These calculated values have been blurred a little, so none is exact

| compound | space group | system | functional | remark | result |
|---|---|---|---|---|---|
| zircon, ZrSiO4 | - | one P atom in place of a host Si atom with Al on the Si sublattice as its nearest neighbour | approximate HSE06 | - | depth of the 0/-2 level below the CBM 1.24 eV |
| alpha-quartz SiO2 | - | C_O-Na_i pair | approximate HSE06 | - | charge transition level (0/-1) below the conduction band minimum 3.11 eV |
| monoclinic HfO2 | - | Sn on the Hf sublattice next to the V_O defect | approximate HSE06 | - | CBM-referenced depth of ε(+2/0) 2.2 eV |
| cubic Y2O3 | Ia-3 | Zr on the Y site | approximate HSE06 | - | transition level below conduction band (0/-1) 0.08 eV |
| α-Al2O3 | R-3c | N_O-V_Al complex | approximate HSE06 | N_O–v_Al(+2) can rearrange into a lower defect; N_O–v_Al can rearrange into a lower defect | CBM-referenced depth of ε(+4/+2) 6.68 eV |